Rough figures, taken from calculations and perturbed at random

approximate HSE06 predicts that a complex of substitutional phosphorus on the germanium sublattice and substitutional phosphorus on the germanium sublattice in diamond-cubic Ge (space group Fd-3m) has a binding energy, neutral complex from neutral partners of 0.55 eV.
approximate HSE06 gives the N_O-Y_Al pair in α-Al2O3 a binding energy in the neutral charge state of 0.37 eV.
approximate HSE06 predicts that the Zn_Ga-Zn_Ga complex in zinc-blende GaP has a binding energy at E_F = the valence band's top of 0.07 eV.
approximate HSE06 predicts that C on N's site next to O on N's site in orthorhombic Si2N2O (remark: C_N–O_N(0) has rearranged away from the named sites) has a binding energy (positive if they attract) (Fermi level at mid-gap) of 1.15 eV.